K3La2As3 (Cmce, no. 64) / ML-r²SCAN+rVV10 / hole DOS effective mass 2.47 m₀
Cs2NpSr2S6 (C2/m, no. 12) / ML-r²SCAN+rVV10 / hole DOS effective mass 8.6 m₀
C12H8As8 (P41212) / ML-r²SCAN+rVV10 / hole DOS effective mass 6.1 m₀
Sr2Ge3O8 (C2/m, no. 12) / ML-r2SCAN meta-GGA / hole DOS effective mass 7.0 m₀
LuAgP2S6 (P-31c, no. 163) / ML-r²SCAN+rVV10 / hole DOS effective mass 6.7 m₀
V2MoO5 (Cc, no. 9) / ML-r²SCAN+U / hole DOS effective mass 5.1 m₀
CaTi(BO3)2 (P-1, no. 2) / ML-r²SCAN+U / hole DOS effective mass 5.3 m₀
C4H14Br2N2 (P21/c, no. 14) / ML-r²SCAN+rVV10 / hole DOS effective mass 8.0 m₀
Li2CdAu4S4 (Ibam, no. 72) / ML-r2SCAN meta-GGA / hole DOS effective mass 1.18 m₀
ordered In0.5Ga0.5F3 (C2, no. 5) / ML-r²SCAN+rVV10 / hole DOS effective mass 11.2 m₀
Pa(HAsO3)2 (P-3m1) / ML-r²SCAN+rVV10 / hole DOS effective mass 22.7 m₀
BiSb3O3S3 (Cm, no. 8) / ML-r²SCAN+rVV10 / hole DOS effective mass 1.99 m₀
Fe2AgCl5F (P1, no. 1) / ML-r²SCAN+U+rVV10 / hole DOS effective mass 12.0 m₀
FrBiBr3 (C2/m, no. 12) / ML-r²SCAN+U+rVV10 / hole DOS effective mass 1.14 m₀
K4TiSiO6 (P63/mcm, no. 193) / ML-r2SCAN meta-GGA / hole DOS effective mass 4.8 m₀
SrAsO2Cl (Cmcm, no. 63) / ML-r2SCAN meta-GGA / hole DOS effective mass 5.1 m₀
RaCaAs2O7 (P-1, no. 2) / ML-r2SCAN meta-GGA / hole DOS effective mass 10.2 m₀
LiPH2Se2 (C2/m, no. 12) / ML-r²SCAN+rVV10 / hole DOS effective mass 1.82 m₀
CaCuNiF6 (P42nm) / ML-r²SCAN+U / hole DOS effective mass 16.6 m₀
C12H8N2O5 (C2/c, no. 15) / ML-r²SCAN+rVV10 / hole DOS effective mass 8.4 m₀
BaScAlSe4 (P21/m, no. 11) / ML-r²SCAN+rVV10 / hole DOS effective mass 1.04 m₀
ordered Al0.5Ga0.5ZnCu2Te4 (Pmc21, no. 26) / ML-r²SCAN+rVV10 / hole DOS effective mass 1.06 m₀
ordered Sr0.5Ca0.5Mg2SbP (P43212, no. 96) / ML-r2SCAN meta-GGA / hole DOS effective mass 1.19 m₀
CsNaCdSe2 (I-4m2) / ML-r²SCAN+rVV10 / hole DOS effective mass 2.18 m₀
C11H10N2O6 (P-1, no. 2) / ML-r²SCAN+rVV10 / hole DOS effective mass 10.4 m₀
RbMg3Al3P2O13 (P-1, no. 2) / ML-r2SCAN meta-GGA / hole DOS effective mass 11.7 m₀
Ca3AsP (P21/c, no. 14) / ML-r²SCAN+rVV10 / hole DOS effective mass 2.09 m₀
ordered Er2SnTe2.5S2.5 (Cm, no. 8) / ML-r2SCAN meta-GGA / hole DOS effective mass 0.99 m₀
Zr2Li2AlSb (I-42d, no. 122) / ML-r2SCAN meta-GGA / hole DOS effective mass 3.08 m₀
Cs2ReBr5F (I4mm, no. 107) / ML-r²SCAN+rVV10 / hole DOS effective mass 3.88 m₀
HfH4FMgNa3O7P2 (P21/m, no. 11) / ML-r²SCAN+rVV10 / hole DOS effective mass 9.5 m₀
Li5NdO4 (P42/nmc, no. 137) / ML-r2SCAN meta-GGA / hole DOS effective mass 3.9 m₀